In place of calculations or measurements, all entries below give a machine-learned model's estimate of what the named method would yield. Some random noise has been added.

Question: For the amorphous La2O3/Ge(001) heterointerface hosting one Ga atom in place of a host Ge atom (remark: an idealized interface; a learned potential made the glass), what is the segregation energy (best interface site versus semiconductor bulk, negative values favour pile-up) in estimated r2SCAN? Answer: about -0.3 eV.
The estimated r2SCAN dopant segregation energy for an interstitial Fe atom at the interface that SiGe(110) forms with VNi2Ga (remark: an idealized interface) is -1.7 eV.
The estimated r2SCAN prediction for the segregation energy per atom (most stable interface position minus a position inside the semiconductor) of the Fe interstitial sitting between the Pt2Sn3 film and the Si(111) surface (remark: an idealized interface) is -1.4 eV.
For a system consisting of one Pt atom in an interstitial position at the plane of contact between Pt and Si(001) (remark: an idealized interface), the estimated r2SCAN segregation energy (best interface site versus semiconductor bulk, negative values favour pile-up) is -2.2 eV.
With the estimated r2SCAN functional, the interfacial segregation energy (energy at the preferred interface site, taking the semiconductor interior as zero) for the W_i defect where CoSi2 meets Ge(001) (remark: an idealized interface) works out to about -4.4 eV.
As for an interstitial B atom located at the Si(001)/TaSn2 boundary (remark: an idealized interface), the bulk-to-interface transfer energy (dopant energy at the best interface site minus that in the semiconductor) with estimated r2SCAN comes out at -3.1 eV.
The interfacial dopant segregation energy that estimated r2SCAN assigns to interstitial Na at the interface of amorphous Y2O3 on Si(001) (remark: an idealized interface; a learned potential made the glass) is about -2.4 eV.
If estimated r2SCAN is used for Se on a host lattice site at the interface of Si(110) with an overlayer of Al (fcc) (remark: an idealized interface), the resulting interface segregation energy (referenced to the dopant inside the semiconductor, negative if the best interface site attracts it) is about -2.84 eV.
Estimated r2SCAN puts the segregation energy (negative when the best interface site is more stable than a site inside the semiconductor) for substitutional C on the Si site at the interface of Si(001) with an overlayer of amorphous AlO1.29N0.14 (remark: an idealized interface; a learned potential made the glass) at about -0.55 eV.
For reference, the estimated r2SCAN bulk-to-interface transfer energy (dopant energy at the best interface site minus that in the semiconductor) for a single Au interstitial at the interface between ZrGe2 (C49) and Ge(111) (remark: an idealized interface) is about -2.34 eV.
In estimated r2SCAN, the bulk-to-interface transfer energy (dopant energy at the best interface site minus that in the semiconductor) associated with As on a host lattice site at the plane of contact between AuCu and Si(001) (remark: an idealized interface) is -0.70 eV.
Estimated r2SCAN | a single Li interstitial at the Ni2Ge (Co2Si type)/Ge(001) interface (remark: an idealized interface) | segregation energy (energy change on moving the dopant from inside the semiconductor to its most stable interface site) | about -1.1 eV
Turning to an interstitial C atom where Zr meets Si(111) (remark: an idealized interface), the estimated r2SCAN interfacial segregation energy (energy at the preferred interface site, taking the semiconductor interior as zero) amounts to about -2.9 eV.
Based on estimated r2SCAN, the best-site segregation energy (interface minus semiconductor interior) for the IrGe/Si(111) heterointerface hosting a single Fe interstitial (remark: an idealized interface) is estimated at -0.9 eV.
In the case of In on a host lattice site in the interfacial region of ZrSi2 (C49)/Si(110) (remark: an idealized interface), the segregation energy (best interface site versus semiconductor bulk, negative values favour pile-up) from estimated r2SCAN is -1.4 eV.
